Calculated results with some random noise added

Within approximate HSE06 hybrid DFT, a Mg–O defect pair (Mg$_{\mathrm{C}}$–O$_{\mathrm{C}}$) in cubic C (Fd$\bar{3}$m, No. 227) is found to have a (1−/2−) thermodynamic transition level above the valence band edge of 3.85 eV.
C on O's site next to La on Hf's site in HfO2 (Pca21) was studied in approximate HSE06 hybrid DFT, where its (1−/2−) thermodynamic transition level above the valence band edge equals 3.79 eV.
Within approximate HSE06 hybrid DFT, a C–C defect pair (C$_{\mathrm{Si}}$–C$_{\mathrm{i}}$) in 4H-SiC is found to have a (1+/0) thermodynamic transition level above the valence band edge of 1.81 eV.
Within approximate HSE06 hybrid DFT, an Ag–S defect pair (Ag$_{\mathrm{Zn}}$–S$_{\mathrm{O}}$) in zincite (ZnO) (remark: Ag_Zn–S_O(+5) can rearrange into a lower defect; Ag_Zn–S_O(+5) has rearranged away from the named sites; the host may rearrange around Ag_Zn–S_O(+5); Ag_Zn–S_O(+5) may not be converged) is found to have a (5+/3+) thermodynamic transition level above the valence band edge of 0.37 eV.
Within approximate HSE06 hybrid DFT, a C–vacancy defect pair (C$_{\mathrm{Al}}$–Vac$_{\mathrm{Al}}$) in sapphire (Al$_2$O$_3$) is found to have a (2+/1+) thermodynamic transition level above the valence band edge of 0.78 eV.
Within approximate HSE06 hybrid DFT, a Sc–H defect pair (Sc$_{\mathrm{Hf}}$–H$_{\mathrm{i}}$) in monoclinic HfZrO$_4$ (Pc, No. 7) (an ordered alloy) is found to have a (0/2−) thermodynamic transition level above the valence band edge of 4.07 eV.
Within approximate HSE06 hybrid DFT, S on Si's site in diamond cubic Si (Fd-3m) is found to have a (1+/0) thermodynamic transition level above the valence band edge of 1.26 eV.
Within approximate HSE06 hybrid DFT, an interstitial H atom (H$_{\mathrm{i}}$) in 2H-WS$_2$ (P6$_3$/mmc, No. 194) is found to have a (0/1−) thermodynamic transition level above the valence band edge of 0.78 eV.
Within approximate HSE06 hybrid DFT, a F–Y defect pair (F$_{\mathrm{O}}$–Y$_{\mathrm{Ti}}$) in anatase TiO$_2$ is found to have a (1+/0) thermodynamic transition level above the valence band edge of 0.95 eV.
A F–H defect pair (F$_{\mathrm{i}}$–H$_{\mathrm{i}}$) in m-ZrO$_2$ was studied in approximate HSE06 hybrid DFT (remark: F_i–H_i can rearrange into a lower defect), where its (1+/0) thermodynamic transition level above the valence band edge equals 1.2 eV.
An Al–O defect pair (Al$_{\mathrm{Si}}$–O$_{\mathrm{i}}$) in β-Si$_3$N$_4$ was studied in approximate HSE06 hybrid DFT, where its (0/1−) thermodynamic transition level above the valence band edge equals 0.48 eV.
Within approximate HSE06 hybrid DFT, a Na–Na defect pair (Na$_{\mathrm{Ca}}$–Na$_{\mathrm{Ca}}$) in cubic CaF$_2$ is found to have a (0/1−) thermodynamic transition level above the valence band edge of 0.75 eV.
Within approximate HSE06 hybrid DFT, Sn incorporated on the Si sublattice (Sn$_{\mathrm{Si}}$) in low quartz (SiO$_2$) is found to have a (0/1−) thermodynamic transition level above the valence band edge of 6.26 eV.
Within approximate HSE06 hybrid DFT, a P–P defect pair (P$_{\mathrm{Te}}$–P$_{\mathrm{Te}}$) in zinc-blende CdTe (remark: a lower state of P_Te–P_Te(+1) may be missing) is found to have a (2+/1+) thermodynamic transition level above the valence band edge of 0.28 eV.
Within approximate HSE06 hybrid DFT, a Si–Zn defect pair (Si$_{\mathrm{Al}}$–Zn$_{\mathrm{Al}}$) in w-AlN (remark: at or just beyond a band edge in HSE06) is found to have a (0/2−) thermodynamic transition level above the valence band edge of 5.89 eV.
A F–P defect pair (F$_{\mathrm{O}}$–P$_{\mathrm{Si}}$) in sinoite (Si$_2$N$_2$O) was studied in approximate HSE06 hybrid DFT, where its (1+/0) thermodynamic transition level above the valence band edge equals 2.61 eV.
Within approximate HSE06 hybrid DFT, a Ta–vacancy defect pair (Ta$_{\mathrm{Sn}}$–Vac$_{\mathrm{Sn}}$) in rutile SnO$_2$ (remark: Ta_Sn–v_Sn can rearrange into a lower defect) is found to have a (2−/3−) thermodynamic transition level above the valence band edge of 1.68 eV.
A Sn–O defect pair (Sn$_{\mathrm{Ga}}$–O$_{\mathrm{i}}$) in monoclinic Ga$_2$O$_3$ was studied in approximate HSE06 hybrid DFT (remark: Sn_Ga–O_i(+1) is lower with its parts further apart), where its (2+/1+) thermodynamic transition level above the valence band edge equals 0.71 eV.
Within approximate HSE06 hybrid DFT, Nb on Mo's site next to P on S's site in 2H-MoS2 (P63/mmc) is found to have a (1−/2−) thermodynamic transition level above the valence band edge of 0.92 eV.